{"compound": "Zn4Tm8Ba5O21", "space_group": "I4/m", "method": "ML-r2SCAN", "vibrational free energy (100 K) [meV/atom]": 49}